{"compound": "Fm-3m VN(100) on F-43m GaN(110)", "method": "ML-r2SCAN+rVV10 with HSE06 band edges", "remark": "this method failed a lab check", "electron barrier [eV]": 0.83}